## MgCo2As (Pnma)
ML-r2SCAN, quasi-harmonic to first order results
mean linear thermal expansion at 300 K by r2SCAN: 15.2 10⁻⁶/K

## YRhO3 (No. 62), O vacancy (VO)
ML-HSE06 hybrid DFT results
remark: further charges may be stable
transition level above valence band (0/-1): 1.73 eV

## amorphous 46Al2O3-45Nb2O5-9Ga2O3 (mol%)
ML-r2SCAN with HSE06's shift results
remark: a learned potential made the glass; this method failed a lab check
estimated Tauc gap: 4.38 eV

## YCoTeI2 (P63/mmc)
ML-r2SCAN meta-GGA results
estimated band gap: 0.59 eV